the AlFeGe4O11(01-1) surface (P-1) was studied in ML-r2SCAN meta-GGA, where its ionization potential equals 7.5 eV.
Within ML-r2SCAN meta-GGA, the Mn2H3Cl(10-11) surface (P-3m1) is found to have an ionization potential of 4.9 eV.
Within ML-r2SCAN+rVV10, the Ag2CdPbSe2S2(100) surface (C2) is found to have an ionization potential of 5.4 eV.
the Sr5NbN5(110) surface (Pbcm) was studied in ML-r2SCAN meta-GGA, where its ionization potential equals 2.1 eV.
Within ML-r2SCAN meta-GGA, the HgGa2O4(100) surface (Pnma) is found to have an ionization potential of 6.0 eV.
the spinel Hf3N4(111) surface was studied in ML-r2SCAN meta-GGA, where its ionization potential equals 4.0 eV.
the Y2Cu(SeO3)4(100) surface (P21/c) was studied in ML-r2SCAN+U+rVV10, where its ionization potential equals 7.0 eV.
Within ML-r2SCAN+rVV10, the RbInCl2F2(113) surface (P4/mmm) is found to have an ionization potential of 7.6 eV.
Within ML-r2SCAN+rVV10, the Ca6Sc10S2O19(110) surface (Pnnm) is found to have an ionization potential of 4.4 eV.
the C9H12ClN3O3Zn(001) surface (P-1) was studied in ML-r2SCAN meta-GGA, where its ionization potential equals 6.2 eV.
the ordered AlSb0.5P0.5(112) surface (P-4m2) was studied in ML-r2SCAN meta-GGA, where its ionization potential equals 5.3 eV.
the Li4Cu2AlSn2VTe10(310) surface (P2221) was studied in ML-r2SCAN meta-GGA, where its ionization potential equals 5.0 eV.
the Mg3Ga2SnSe4(20-1) surface (C2) was studied in ML-r2SCAN+rVV10, where its ionization potential equals 5.1 eV.
Within ML-r2SCAN+U+rVV10, the (10-11) surface of CuSiO3 (R-3) is found to have an ionization potential of 6.8 eV.
the LiHfTiAgO5(010) surface (Cmm2) was studied in ML-r2SCAN meta-GGA, where its ionization potential equals 5.8 eV.
the BiIn2O2F5(110) surface (Pnma) was studied in ML-r2SCAN+rVV10, where its ionization potential equals 7.2 eV.
Within ML-r2SCAN+rVV10, the Ga3SbTe6(100) surface (P21/c) is found to have an ionization potential of 5.2 eV.
Within ML-r2SCAN meta-GGA, the SrHfCuO4(30-2) surface (P21/c) is found to have an ionization potential of 4.9 eV.
Within ML-r2SCAN meta-GGA, the (100) surface of GeSi2N4 (P-4) is found to have an ionization potential of 6.1 eV.
Within ML-r2SCAN meta-GGA, the (10-1) surface of C10H10N6O (C2/c) is found to have an ionization potential of 5.8 eV.
Within ML-r2SCAN+rVV10, the Rb2Zn13Se14(110) surface (P-4m2) is found to have an ionization potential of 5.3 eV.
Within ML-r2SCAN+rVV10, the CaGe2S3(010) surface (Pnma) is found to have an ionization potential of 4.9 eV.
Within ML-r2SCAN+rVV10, the ZnC2O4·4H2O(01-13) surface (P3121) is found to have an ionization potential of 6.6 eV.
Within ML-r2SCAN meta-GGA, the SbO2F(100) surface (C2/c) is found to have an ionization potential of 9.0 eV.